ML-r2SCAN+rVV10 with HSE06 band edges gives tetragonal InGaSb$_2$(100) [zincblende (110)] covered by NaCl-type TmN(100) (remark: 4f levels left out) a valence band step from InGaSb$_2$ to TmN of -0.73 eV.
ML-r2SCAN predicts that La3TiTl2VCo10 (P3m1) has a plasma energy of 1.87 eV.